Wherever a method is named below, the value is a machine-learned estimate of what it would give, not a calculation or measurement. Some random noise has been added.

The ML-HSE06 data give the complex binding energy (neutral pair from neutral constituents, isolated defects minus complex) for the V_C–Sc_i pair in 3C-SiC as about 3.3 eV.
Result for Ti(0001)/rutile-type SnO2(110) with 2/3 ML of hydrogen between film and substrate (remark: this method failed a lab check: a work of adhesion's change between two substrates), ML-r2SCAN+rVV10 level, relaxed adhesion energy (work per area to split the interface, minimized over which surface keeps the impurity): 5.4 J/m^2.
ML-r2SCAN bulk-to-interface segregation energy for the ZrSi (FeB type)/Ge(001) interface with hydrogen at an interstitial site (remark: an idealized interface): about -1.1 eV.
With ML-r2SCAN, the bulk-to-interface segregation energy for one phosphorus atom in place of a host Ge atom at the interface between Ru and Ge(001) (remark: an idealized interface) is -1.5 eV.
For sulfur substituting for Si at the Mg/Si(001) interface (remark: an idealized interface), ML-r2SCAN gives the segregation energy (energy change on moving the dopant from inside the semiconductor to its most stable interface site) as about -3.61 eV.
Q: What is the ML-r2SCAN+rVV10 work of separation (relaxed separated slabs minus the joined interface, per unit area, with the impurity on its preferred side) for Mg(0001) on rhombohedral MoB2-type MoB2(10-14) with 1.08 ML of oxygen trapped beneath the film (remark: this method has passed no lab check, and failed one on pairs that react)? A: 0.88 J/m^2.
Note on the Pt-N pair (Pt<sub>i</sub>–N<sub>O</sub>) in monoclinic gallium sesquioxide: pairing energy (neutral pair from neutral constituents, positive if bound) with ML-HSE06 is 3.26 eV.
What does ML-r2SCAN give for the segregation energy (energy change on moving the dopant from inside the semiconductor to its most stable interface site) of bismuth substituting for Ge at the interface of Yb on Ge(110) (remark: an idealized interface)? -2.3 eV.
Within ML-r2SCAN, the segregation energy per atom (most stable interface position minus a position inside the semiconductor) for an interface between Li and SiGe(110) containing an extra gold atom between lattice sites (remark: an idealized interface) comes to -2.9 eV.
The short answer is that the ML-HSE06 binding energy (positive if they attract) (between neutral defects) for B on Si's site next to P on Ge's site in zinc-blende SiGe (F-43m, an ordered alloy) is 0.95 eV.
The ML-HSE06 data give the interstitial detachment energy (cost of moving the added interstitial far from the cluster, all species neutral) for a single copper interstitial trapped by a single Al4V defect in Si-I as 1.7 eV.
For the Cd(0001)/rhenium diboride-type ReB2(10-10) boundary decorated with sulfur at a dose of 5.6e14 cm^-2 (remark: this method has passed no lab check, and failed one on pairs that react), the relaxed film-substrate work of separation expected from ML-r2SCAN+rVV10 is 1.21 J/m^2.
With exchange and correlation described by ML-r2SCAN, the work of separation (relaxed separated slabs minus the joined interface, per unit area, with the impurity on its preferred side) for a film of Pt(001) on matlockite-type BiOCl(001) with fluorine at a coverage of 0.20 ML at the interface (remark: not checked against measurements) is 0.27 J/m^2.
At the ML-r2SCAN level, the interfacial dopant segregation energy for a single bismuth atom replacing Si at the boundary between Si(111) and a film of PdCu3 (remark: an idealized interface) is about -1.1 eV.
Within the ML-r2SCAN approximation, the segregation energy (minimum dopant energy over interface sites minus its energy within the semiconductor) for the ScB2/Si(001) interface with a single tin atom replacing Si (remark: an idealized interface) takes the value -0.2 eV.
The table lists the ML-HSE06 vacancy-dopant cluster binding energy (amount by which the neutral cluster lies below all its isolated neutral parts) for a vacancy with one Mg and three N on neighbouring lattice sites in Si as 8.6 eV.
